{"compound": "amorphous Ti60Sb40 oxynitride with 36% N", "method": "ML-DFT (r2SCAN)", "remark": "a learned potential made the glass", "predicted gap with tail states [eV]": 1.88}
{"compound": "non-crystalline Si22.7Sr18.6O48.1N10.6", "method": "ML-DFT (r2SCAN)", "remark": "a learned potential made the glass", "predicted gap with tail states [eV]": 3.36}
{"compound": "amorphous MgO/La2O3-doped SiO2 (16.5 mol% MgO and 3.1 mol% La2O3)", "method": "ML-hybrid DFT (HSE06)", "remark": "a learned potential made the glass", "predicted gap with tail states [eV]": 5.66}
{"compound": "amorphous Ta50Si45Ti5 oxynitride with 23% N", "method": "ML-DFT (r2SCAN)", "remark": "a learned potential made the glass", "predicted gap with tail states [eV]": 2.49}